Machine-learning estimates, not calculations

1. α-Al2O3, extra Fe atom between lattice sites and Al at a site normally held by O side by side: ML-HSE06 binding energy of the +5 complex -0.74 eV
2. monoclinic HfO2, complex of the Na_Hf substitutional defect and one C atom in place of a host O atom at nearest-neighbour separation: ML-predicted HSE06 (remark: shallow levels aren't counted) +1/0 thermodynamic level (from VBM) 3.35 eV
3. diamond-cubic Ge (Fd-3m), one Te atom in place of a host Ge atom and a single Zn atom replacing Ge side by side: ML-predicted HSE06 binding energy (attraction positive) for Te_Ge(+2) + Zn_Ge(-2) → Te_Ge–Zn_Ge(0) 1.45 eV
4. monoclinic ZrO2 (P21/c), C on O's site next to interstitial Cu: ML-predicted HSE06 (remark: shallow levels aren't counted) +5/+2 level relative to the VBM 2.63 eV
5. rutile GeO2 (P42/mnm), complex of the Li_Ge substitutional defect and the Ti-on-Ge substitution at nearest-neighbour separation: ML-predicted HSE06 defect-pair binding energy for Li_Ge(-3) + Ti_Ge(0) → Li_Ge–Ti_Ge(-3) 0.23 eV